Calculated results with some random noise added

With approximate DFT-HSE06, we obtain for the (Mg_Hf + H_i) complex in ferroelectric orthorhombic HfO2 a complex binding energy (isolated defects minus complex) for E_F at midgap of 0.5 eV.
Calculations on the (Ga_Si + Si_C) complex in 4H-SiC with approximate DFT-HSE06 (remark: Ga_Si–Si_C can rearrange into a lower defect) yield a complex binding energy (isolated defects minus complex) for E_F at the CBM of -0.17 eV.